Approximate values from a learned model for known or invented materials (not first-principles results):

We ran ML-DFT-r2SCAN on the (010) surface plane of Nb2TaB4 [Immm, #71] and found that its E_vac − EF is 4.02 eV.
We ran ML-r²SCAN+rVV10 on the (0001) surface of VS2 [P-3m1] and found that its E_vac − EF is 5.82 eV.
We ran ML-DFT-r2SCAN on the (100) surface of Ge5Ni3 [Cmmm] and found that its E_vac − EF is 4.69 eV.
When the (01-15) surface plane of ZrTmN2 [R-3m, #166] is calculated with ML-DFT-r2SCAN, the E_vac − EF is 2.39 eV.